{"formula": "LiRb2AsS4", "sg": "Fddd", "case": "(111)-oriented surface", "xc": "ML-r2SCAN+rVV10", "ionization potential [eV]": 4.74}
{"formula": "TiNiCaO4", "sg": "P4122", "case": "(110)-oriented surface", "xc": "ML-DFT-r2SCAN", "ionization potential [eV]": 4.65}
{"formula": "MgSiO2", "sg": "R-3m", "case": "(10-14)-oriented surface", "xc": "ML-r2SCAN+U", "ionization potential [eV]": 3.72}
{"formula": "Al4PbS7", "sg": "Pmn21", "case": "(010)-oriented surface", "xc": "ML-r2SCAN+rVV10", "ionization potential [eV]": 6.33}
{"formula": "Ga3TaO7", "sg": "P-1", "case": "(-241) surface", "xc": "ML-DFT-r2SCAN", "ionization potential [eV]": 7.53}
{"formula": "SbY2O4N", "sg": "Cmcm", "case": "(110)-oriented surface", "xc": "ML-DFT-r2SCAN", "ionization potential [eV]": 5.35}
{"formula": "MoNbSr2O6", "sg": "P-1", "case": "(010)-oriented surface", "xc": "ML-r2SCAN+U", "ionization potential [eV]": 3.56}
{"formula": "MoBi2O6", "sg": "P-3", "case": "(02-21)-oriented surface", "xc": "ML-DFT-r2SCAN", "ionization potential [eV]": 6.58}
{"formula": "K4BN2Cl", "sg": "P321", "case": "(01-11) surface", "xc": "ML-r2SCAN+rVV10", "ionization potential [eV]": 1.97}
{"formula": "AlIn2Li3Te6", "sg": "I-42d", "case": "(110)-oriented surface", "xc": "ML-r2SCAN+rVV10", "ionization potential [eV]": 5.79}
{"formula": "Be4SiC3", "sg": "R-3m", "case": "(0001)-oriented surface", "xc": "ML-DFT-r2SCAN", "ionization potential [eV]": 3.62}
{"formula": "NdInO3", "sg": "P63cm", "case": "(11-20) surface", "xc": "ML-DFT-r2SCAN", "remark": "4f levels left out", "ionization potential [eV]": 5.79}